Estimates, from a fitted model

# ML-estimated work function [electron volts]; ML-estimated atomic volume [Å³ per atom]; ML-estimated hardness [gigapascals]; ML-estimated compression modulus [GPa]
Nb3Se = 3.92, 17.0, 7.1, 190
BaSrMg2Sn2 (space group P-3m1) = 2.24, 31, 2.34, 35
Cd0.97Ni0.03Se (space group P6_3mc) = 4.82, 28, 0.95, 53
SnH5CI1.79Br1.21N2 (space group Amm2) = 4.92, 19.7, 1.04, 10
Pd0.8Cu0.2MnO2 = 5.02, 11.4, 6.6, 150
La0.9Ce0.1 = 3.13, 37, 0.474, 26
Er2CaGe2 = 3.31, 24, 4.15, 70
IrO = 5.15, 11.2, 11.1, 290
AlCa2LuSi13 = 4.14, 18.1, 7.0, 80
VPSe4 = 4.90, 23, 2.47, 27
Ti2Si = 3.81, 15.6, 14.4, 140
Al3Ga3As2P4 = 5.06, 21, 7.5, 80
V0.6Cr0.4 = 4.50, 13.0, 4.91, 190
Mn0.3Co0.7Sb2O4 = 5.05, 15.4, 2.96, 51
HfMnP2 = 4.39, 16.1, 6.7, 110
VGa2 = 4.51, 15.3, 4.58, 110
NiB6 = 5.41, 7.5, 23.3, 210
La0.24Sr0.76B6 = 2.58, 10.5, 29.3, 160
Hf3WSe8 = 5.27, 23, 2.30, 44
HoTa2 = 3.42, 22, 3.45, 110
Rb4ZnTe3 = 3.42, 42, 0.59, 15
BiSeCl = 5.16, 27, 0.79, 30
Mn0.25La0.75 = 3.00, 31, 1.09, 31
Gd1.5Ho0.5O3 = 3.78, 15.4, 7.8, 140
TiZnNF6 = 6.13, 13.5, 2.44, 32
K2Bi4O7 = 4.29, 18.9, 2.25, 29
Al4Si3 = 4.45, 19.1, 4.99, 80
ScN2 = 3.44, 10.0, 17.0, 190
Fe23B50 = 4.94, 7.7, 13.9, 220
SnPbSe2 = 4.64, 28, 0.53, 48
KN2Ru2 = 2.08, 15.4, 6.2, 80
VCu = 4.44, 12.8, 3.23, 150